Within ML-r²SCAN+rVV10, monolayer ZrSe3 on Cu(100) is found to have an unrelaxed work of separation W_sep of 1.57 J m-2.
monolayer Sb2Te3 on Rh(111) was studied in ML-r²SCAN+rVV10, where its unrelaxed work of separation W_sep equals 2.00 J m-2.
the In (001)–single-layer BiOCl interface was studied in ML-r²SCAN+rVV10, where its unrelaxed work of separation W_sep equals 0.27 J m-2.
Within ML-r²SCAN+rVV10, the Ta (110)–single-layer h-BN interface is found to have an unrelaxed work of separation W_sep of 0.32 J m-2.
the Ag (110)–single-layer GaSe interface was studied in ML-r²SCAN+rVV10, where its unrelaxed work of separation W_sep equals 0.53 J m-2.
Within ML-r²SCAN+rVV10, the AuIn2 (111)–single-layer WSe2 interface is found to have an unrelaxed work of separation W_sep of 0.39 J m-2.
Within ML-r²SCAN+rVV10, the IrO2 (110)–single-layer PtSe2 interface is found to have an unrelaxed work of separation W_sep of 0.77 J m-2.
Within ML-r²SCAN+rVV10, monolayer PbI2 on Hf(0001) is found to have an unrelaxed work of separation W_sep of 2.65 J m-2.
monolayer PdS2 on CuZn(110) was studied in ML-r²SCAN+rVV10, where its unrelaxed work of separation W_sep equals 1.00 J m-2.
Within ML-r²SCAN+rVV10, the Re (0001)–single-layer SnSe interface is found to have an unrelaxed work of separation W_sep of 2.65 J m-2.
the Fe (100)–single-layer PdS2 interface was studied in ML-r²SCAN+rVV10, where its unrelaxed work of separation W_sep equals 4.24 J m-2.
Within ML-r²SCAN+rVV10, the Y (0001)–single-layer GaSe interface is found to have an unrelaxed work of separation W_sep of 4.73 J m-2.
the Pt3Sn (111)–single-layer arsenene interface was studied in ML-r²SCAN+rVV10, where its unrelaxed work of separation W_sep equals 1.51 J m-2.
monolayer PbI2 on NbSe2 was studied in ML-r²SCAN+rVV10, where its unrelaxed work of separation W_sep equals 0.20 J m-2.
Within ML-r²SCAN+rVV10, the CoSi2 (111)–single-layer BiOI interface is found to have an unrelaxed work of separation W_sep of 0.28 J m-2.
Within ML-r²SCAN+rVV10, the In (001)–single-layer PtSe2 interface is found to have an unrelaxed work of separation W_sep of 0.51 J m-2.
Within ML-r²SCAN+rVV10, the Pd (100)–single-layer Bi2Te3 interface is found to have an unrelaxed work of separation W_sep of 2.42 J m-2.
Within ML-r²SCAN+rVV10, the IrO2 (110)–single-layer α-In2Se3 (octahedral In down) interface is found to have an unrelaxed work of separation W_sep of 0.96 J m-2.
Within ML-r²SCAN+rVV10, the Pt (110)–single-layer MoTe2 interface is found to have an unrelaxed work of separation W_sep of 1.77 J m-2.
monolayer MoS2 on NbSe2 was studied in ML-r²SCAN+rVV10, where its unrelaxed work of separation W_sep equals 0.30 J m-2.
Within ML-r²SCAN+rVV10, the As (01-12)–single-layer SnS interface is found to have an unrelaxed work of separation W_sep of 0.41 J m-2.
Within ML-r²SCAN+rVV10, the Ni (111)–single-layer WSe2 interface is found to have an unrelaxed work of separation W_sep of 1.07 J m-2.
Within ML-r²SCAN+rVV10, the Cd (0001)–single-layer MoS2 interface is found to have an unrelaxed work of separation W_sep of 0.49 J m-2.
the Ta2Se–single-layer ZrS2 interface was studied in ML-r²SCAN+rVV10, where its unrelaxed work of separation W_sep equals 0.43 J m-2.